Neural-network predictions for real and hypothetical materials (not simulated directly):

cubic BP(111)B/cuprite Cu2O(110) interface by ML-r2SCAN+rVV10 (remark: this method failed a lab check) -> work per unit area to separate the interface into two free surfaces 2.14 J/m²
β-ScGaO3/β-Ga2O3 heterojunction, strained to β-Al0.5In0.25Ga1.25O3 (010) by an ML model of a dielectric-dependent hybrid with spin–orbit coupling (remark: this method failed a lab check) -> conduction band step from β-ScGaO3 to β-Ga2O3 -1.16 eV
Cu3NbS4 (P-43m), V on Cu's site by ML-r2SCAN with HSE06 band edges (remark: further charges may be stable) -> trap level Et − Ev (+1/0) 1.17 eV
bcc Al, single indium impurity atom by ML-r2SCAN -> heat of solution with respect to the pure elemental solute 0.83 eV
Zn2W3O8 (R-3m, rhombohedral) by ML-r2SCAN+U and HSE06 -> εs 13.1
Cr16FeSn7O32 (Cm, monoclinic) by ML-r2SCAN -> bulk modulus B0 89 GPa
Tl(0001)/single-layer MoSSe (Se side down) junction by ML-r2SCAN+rVV10 with HSE06 band edges (remark: this method failed a lab check) -> n-SBH 0.45 eV
Sc(0001) on MgO(001) (rock salt structure) by ML-r2SCAN+rVV10 (remark: this method failed a lab check) -> reversible work per unit area to separate the interface into two free surfaces 1.06 J/m²
W57N43 glass by ML-r2SCAN (remark: a learned potential made the glass; the modulus is about 15% above a fully relaxed glass's) -> tensile modulus 229 GPa
GaAs0.8125Sb0.1875/In0.3125Ga0.6875As0.1875Sb0.8125 heterojunction, strained to GaSb (110) by ML-HSE06 with spin–orbit coupling (remark: this method failed a lab check) -> valence band step from In0.3125Ga0.6875As0.1875Sb0.8125 to GaAs0.8125Sb0.1875 -0.18 eV
Th3Sc5In6Rh9 (I4/mmm, tetragonal) by ML-r2SCAN -> bulk modulus B0 111 GPa
cubic CaS(100)/cubic SnF3(100) interface by ML-r2SCAN+rVV10 (remark: this method failed a lab check) -> work per unit area to separate the interface into two free surfaces 0.71 J/m²
Fm-3m KCl(100) on R-3m RbLaO2(10-14) by ML-r2SCAN+rVV10 with HSE06 band edges -> valence band step from RbLaO2 to KCl -2.28 eV
Ce6Mg2MnC3O18 (P2_1/c, monoclinic) by ML-r2SCAN+U -> effective mass (holes) 38 mₑ
(103) Sc4Se3S surface (I4/m, tetragonal) by ML-r2SCAN -> E_surf 0.56 J/m²
K2CrS4 (Pnma, orthorhombic), V_S^0, sulfur-rich environment by ML-r2SCAN -> ΔEf 1.41 eV
Si0.19B0.15N0.26H0.4 glass (ρ = 1.943 g/cm³) by ML-r2SCAN+rVV10 (remark: a learned potential made the glass) -> tensile modulus 75 GPa
KAl(TeO4)2 (P1, triclinic) by ML-HSE06 -> predicted band-gap energy 3.51 eV
(100) BaSr2SnS4 surface (Imma, orthorhombic), from the bulk band edges by ML-HSE06 -> IP 4.42 eV
Fm-3m Ag(110) on F-43m VFeSb(110) by ML-r2SCAN+rVV10 (remark: this method failed a lab check) -> work per unit area to separate the interface into two free surfaces 2.14 J/m²
Li2TaN2F (Pmmn, orthorhombic), F hopping between interstitial positions, ion charge: -1, path: the easiest by ML-r2SCAN on a learned potential's paths -> diffusion energy barrier 0.65 eV
V3ClBr7 (Cm) by ML-r2SCAN+U+rVV10 -> CBM effective mass 8.7 mₑ
La8FeCo3Pt3Rh9 (R-3m, rhombohedral) by ML-r2SCAN -> predicted band-gap energy 0.00 eV
KTb2CuPd4 (Cmcm) by ML-r2SCAN (remark: 4f levels left out) -> predicted band-gap energy 0.00 eV
ZnSe0.5Te0.5/AlAs0.9375P0.0625 heterojunction, strained to InP (001) by ML-HSE06 with spin–orbit coupling (remark: this method failed a lab check) -> conduction band step from ZnSe0.5Te0.5 to AlAs0.9375P0.0625 -0.22 eV
In0.1875Ga0.8125P/In0.125Al0.125Ga0.75P on GaAs0.5625P0.4375(001) by ML-HSE06 with spin–orbit coupling (remark: this method failed a lab check) -> conduction band step from In0.1875Ga0.8125P to In0.125Al0.125Ga0.75P -0.10 eV
CaSn0.25Ti0.75O3/KNbO3 heterojunction, strained to BaSn0.25Ti0.75O3 (001) by an ML model of a dielectric-dependent hybrid with spin–orbit coupling (remark: this method failed a lab check) -> conduction band step from CaSn0.25Ti0.75O3 to KNbO3 -0.83 eV
amorphous Si34Se44Te22 by ML-r2SCAN+D3 (remark: a learned potential made the glass) -> formation energy E_f -0.25 eV/atom
cubic La2Hf2O7(110)/monoclinic Ni3Sn4(20-1) interface by ML-r2SCAN+rVV10 (remark: this method failed a lab check) -> work per unit area to separate the interface into two free surfaces 0.81 J/m²
Ge0.55Y0.45ON0.52 glass by ML-r2SCAN (remark: a learned potential made the glass) -> predicted E_gap (incl. tail states) 3.04 eV
SiO2(101) [P4_12_12] grown on orthorhombic PbBr2(001) by ML-r2SCAN+rVV10 with HSE06 band edges -> valence band step from PbBr2 to SiO2 -1.76 eV
Y18Ti12Ge5Ir10Rh15 (P-4, tetragonal) by ML-r2SCAN -> predicted band-gap energy 0.00 eV